Within ML-DFT-r2SCAN, K3Zn13HgAs8P3 (P4/mmm) (at 300 K) is found to have an isotopically pure lattice thermal conductivity of 1.29 W/(m K).
triclinic ZnCaC$_{2}$ (#1) was studied in ML-r2SCAN+rVV10, where its estimated band gap equals 0.00 eV.